These calculated values have been blurred a little, so none is exact

Within approximate HSE06, the N_O-H_i complex in α-quartz SiO2 in P3221 is found to have a ε(+1/0) − E_V of 1.09 eV. Sc on Hf's site next to W on Hf's site in monoclinic HfO2 was studied in approximate HSE06, where its (0/-1) level measured from the valence band maximum equals 3.65 eV.